Estimates, from a fitted model

# ML-estimated a lattice parameter [Å]; ML-estimated Debye characteristic temperature [K]
Zr0.93Y0.07Ni2 (Fd-3m) is 7.4 370
La3MnO8RbSr (No. 139) is 5.46 370
lithium manganese hydride (LiMn2H6) (No. 102) is 4.45 540
Li2RuF6 (P42/mnm) is 4.75 410
barium vanadium fluoride (Ba2VF6) (No. 136) is 5.96 300
Rh3SiTb (No. 221) is 4.42 340
O2Sc2Te (P-3m1) is 3.65 390
LuBa0.09Cu2.91Mn4O12 (No. 204) is 7.5 540
CrO6SbTe2 (No. 161) is 9.0 290
As3CuKO9 (No. 188) is 7.4 360
intermetallic YbCu2Zn19.12Cd0.88 (No. 227) is 12.7 330
Mn4Zn5 (I4/mmm) is 6.4 350
Nd9Sb16F3 (P63/m) is 7.2 220
intermetallic TmCuAl (No. 189) is 7.0 300
rubidium gallium hydride (Rb10Ga9H25) (No. 193) is 8.0 210
ytterbium dysprosium germanide (Yb3Dy2Ge3) (No. 193) is 7.8 240
intermetallic Gd4.6Mg0.4Co (No. 216) is 12.0 180
thallium mercury tin selenide (Tl2HgSnSe4) (No. 121) is 7.9 130
Pd1.0125Mn0.975Te0.7125Ag0.3 (No. 216) is 6.7 180
Pr2Co12P7 (P63/m) is 8.9 460
PrAs2S4I (P4/mmm) is 5.84 210
intermetallic DyCd2Ir3 (No. 191) is 5.92 240
AsCrGd (No. 189) is 4.29 290
intermetallic Be5Pd (No. 216) is 6.28 750
Be0.065Cu8.229Sn3.146Pd1.56 (P63/m) is 7.5 270
TiFe4Co (F-43m) is 6.30 440
MgO2S (No. 166) is 4.61 460
Cs2MnBr2Cl4 (Fm-3m) is 9.1 130
CaMnVBiO6 (R-3c) is 7.5 340
full-Heusler Ru2SiV is 5.84 480
CaO3SbSr (No. 186) is 5.69 330
intermetallic Ni2.62Mn0.38Sn (No. 225) is 6.7 290